Estimates for ideal, clean interfaces

1. Pm-3m BaNbO3(110) on Pm-3m SmRh(110): surrogate r2SCAN+rVV10 work of separation 1.9 J/m2
2. trigonal TiSe2(0001) on a tetragonal Ag2BaGeS4(110) substrate: surrogate r2SCAN+rVV10 (remark: this method failed a lab check: work of separation) work of separation 0.4 J/m2
3. orthorhombic perovskite-structured LaGaO3(120)/Pd(111) interface: surrogate r2SCAN+rVV10 (remark: this method failed a lab check: a work of adhesion's change between two substrates) work of separation 1.5 J/m2
4. tetragonal Cu2WS4(001) on a PbFCl-type LaSF(001) substrate: surrogate r2SCAN+rVV10 work of separation 0.3 J/m2
5. α-Al(110) on a cubic Si(110) substrate: surrogate r2SCAN+rVV10 (remark: this method failed a lab check: work of separation) work of separation 2 J/m2
6. P4/nmm InBi(001) on P63/m Ti3Se4(10-10): surrogate r2SCAN+rVV10 work of separation 0.8 J/m2
7. cubic ZnS(100) on a rhombohedral NaLuS2(10-14) substrate: surrogate r2SCAN+rVV10 work of separation 1 J/m2
8. WC-type ZrTe(10-11) on a rhombohedral RbLaO2(0001) substrate: surrogate r2SCAN+rVV10 (remark: this method failed a lab check: work of separation) work of separation 0.2 J/m2
9. orthorhombic RuB2(110) on a bcc Mo(111) substrate: surrogate r2SCAN+rVV10 work of separation 4.2 J/m2
10. monoclinic Al2O3(100) on a hexagonal CuScO2(11-20) substrate: surrogate r2SCAN+rVV10 work of separation 1.1 J/m2
11. P213 ZrOS(110) on Cmc21 Sr2Nb2O7(010): surrogate r2SCAN+rVV10 work of separation 1.3 J/m2
12. tetragonal NbTe4(100) on a rhombohedral NaLuS2(0001) substrate: surrogate r2SCAN+rVV10 (remark: this method failed a lab check: work of separation) work of separation 0.4 J/m2
13. cubic Co2MnGa(110) on a half-Heusler ThNiSn(110) substrate: surrogate r2SCAN+rVV10 (remark: this method failed a lab check: work of separation) work of separation 2.9 J/m2
14. orthorhombic Sr2Sn(100) on an orthorhombic SrCO3(101) substrate: surrogate r2SCAN+rVV10 work of separation 1.1 J/m2
15. C2/m NbAs2(10-1) on Fm-3m TbN(100): surrogate r2SCAN+rVV10 (remark: this method failed a lab check: work of separation) work of separation 1.1 J/m2
16. hexagonal YGa2(10-11) on a rhombohedral RbLuSe2(0001) substrate: surrogate r2SCAN+rVV10 (remark: this method failed a lab check: work of separation) work of separation 0.3 J/m2
17. Pnma BaCu2Se2(100) on P4/nmm PrOBr(001): surrogate r2SCAN+rVV10 work of separation 0.4 J/m2
18. hexagonal V2AlC(0001) on a L21 Co2FeAl(110) substrate: surrogate r2SCAN+rVV10 work of separation 5.3 J/m2
19. orthorhombic Nb2C(011) on a hexagonal BaAg5(10-10) substrate: surrogate r2SCAN+rVV10 work of separation 2.1 J/m2
20. P-4m2 AlInAs2(100) [zincblende (110)] on Pm-3m CsAu(110): surrogate r2SCAN+rVV10 work of separation 0.7 J/m2
21. I4/mmm In(001) on I4/mcm Zr2Si(001): surrogate r2SCAN+rVV10 work of separation 2.6 J/m2
22. P4/mmm CuAu(101) on R-3m KErS2(10-11): surrogate r2SCAN+rVV10 (remark: this method failed a lab check: work of separation) work of separation 0.8 J/m2
23. CrB-structured YSi(111)/CuZn(110) interface: surrogate r2SCAN+rVV10 (remark: this method has passed no lab check, and failed one on pairs that react) work of separation 2.1 J/m2
24. Pm-3m LiTl(110) on C2/m Ni3Sn4(001): surrogate r2SCAN+rVV10 work of separation 1.4 J/m2